Estimates for ideal, clean interfaces

When Zr5Te4(100) on TiIr3(110) is calculated with ML-predicted r²SCAN+rVV10, the work of separation is 3.69 J/m².
When bcc W(100) on BaAu2O4(101) is calculated with ML-predicted r²SCAN+rVV10 (remark: this method failed a lab check: work of separation), the work of separation is 2.99 J/m².
We ran ML-predicted r²SCAN+rVV10 on Sr(0001) on SrCuAs(0001) (remark: this method failed a lab check: work of separation) and found that its work of separation is 1.05 J/m².
When NbRh3(100) on ZrTe(10-10) is calculated with ML-predicted r²SCAN+rVV10, the work of separation is 2.64 J/m².
When La2Hf2O7(110) on CsH(110) is calculated with ML-predicted r²SCAN+rVV10, the work of separation is 0.53 J/m².
We ran ML-predicted r²SCAN+rVV10 on Pt2Si(101) on Ti5Si4(100) and found that its work of separation is 3.66 J/m².
We ran ML-predicted r²SCAN+rVV10 on P63/mmc PtSn(10-11) on Cmcm BaPd(010) and found that its work of separation is 1.77 J/m².
We ran ML-predicted r²SCAN+rVV10 on ScS(100) on Pd(100) and found that its work of separation is 2.93 J/m².
When Pd3Te2(110) on PrHg(100) is calculated with ML-predicted r²SCAN+rVV10, the work of separation is 3.08 J/m².
We ran ML-predicted r²SCAN+rVV10 on W2C(010) on Au(110) and found that its work of separation is 3.19 J/m².
We ran ML-predicted r²SCAN+rVV10 on Mg(10-10) on WC(10-11) and found that its work of separation is 2.57 J/m².
When Fe3O4(110) on Na(110) is calculated with ML-predicted r²SCAN+rVV10, the work of separation is 1.5 J/m².
We ran ML-predicted r²SCAN+rVV10 on rhombohedral GeTe(11-20) on AgAlS2(101) and found that its work of separation is 0.67 J/m².
We ran ML-predicted r²SCAN+rVV10 on Tl(0001) on Zr-ended SrZrO3(101) (orthorhombic perovskite structure) (remark: this method failed a lab check: a work of adhesion's change between two substrates) and found that its work of separation is 0.62 J/m².
When Be(0001) on hexagonal C(0001) is calculated with ML-predicted r²SCAN+rVV10, the work of separation is 0.43 J/m².
We ran ML-predicted r²SCAN+rVV10 on Y3Ge5(011) on Ir2P(110) and found that its work of separation is 2.91 J/m².
When CuSe2(010) on Cu2GeS3(010) is calculated with ML-predicted r²SCAN+rVV10 (remark: this method failed a lab check: work of separation), the work of separation is 0.95 J/m².
We ran ML-predicted r²SCAN+rVV10 on Na(110) on B-ended NbB2(0001) (aluminium diboride structure) (remark: this method has passed no lab check, and failed one on pairs that react) and found that its work of separation is 1.94 J/m².
We ran ML-predicted r²SCAN+rVV10 on AlF3(01-12) on BeS(100) and found that its work of separation is 1.51 J/m².
When P63/mmc Zr(0001) on R-3m YOF(01-12) is calculated with ML-predicted r²SCAN+rVV10 (remark: this method failed a lab check: work of separation), the work of separation is 1.42 J/m².
When Fe(110) on Ni3N(10-11) is calculated with ML-predicted r²SCAN+rVV10, the work of separation is 4.15 J/m².
We ran ML-predicted r²SCAN+rVV10 on ZrAl3(001) on TbMg(100) and found that its work of separation is 2.54 J/m².
We ran ML-predicted r²SCAN+rVV10 on Fm-3m Co2MnSi(111) on I41/amd TiO2(101) (remark: this method failed a lab check: work of separation) and found that its work of separation is 1.7 J/m².
We ran ML-predicted r²SCAN+rVV10 on CoAl(110)/Ti-terminated Ti2AlN(0001) (remark: this method has passed no lab check, and failed one on pairs that react) and found that its work of separation is 5.04 J/m².
When Cmcm CaTi2O4(010) on Fm-3m K2S(111) is calculated with ML-predicted r²SCAN+rVV10 (remark: this method failed a lab check: work of separation), the work of separation is 0.47 J/m².
We ran ML-predicted r²SCAN+rVV10 on I41md NbAs(001) on P63/mcm Ti5Si3(10-10) and found that its work of separation is 4.49 J/m².
We ran ML-predicted r²SCAN+rVV10 on R-3m KTbS2(0001) on R3m ZrCl2(0001) and found that its work of separation is 0.15 J/m².
We ran ML-predicted r²SCAN+rVV10 on SrPd2(100) on Ce2N2Se(01-11) (remark: this method failed a lab check: work of separation) and found that its work of separation is 1.54 J/m².
When TaP(103) on Cd(10-11) is calculated with ML-predicted r²SCAN+rVV10, the work of separation is 1.4 J/m².
We ran ML-predicted r²SCAN+rVV10 on YCu5(0001) on FeAl3Si2(001) and found that its work of separation is 3.4 J/m².
We ran ML-predicted r²SCAN+rVV10 on Re(0001) on OsB2(210) (ruthenium diboride structure) (remark: this method has passed no lab check, and failed one on pairs that react) and found that its work of separation is 4.27 J/m².
We ran ML-predicted r²SCAN+rVV10 on P3121 IrGe4(0001) on I-42d ZnGeP2(101) (remark: this method failed a lab check: work of separation) and found that its work of separation is 1.63 J/m².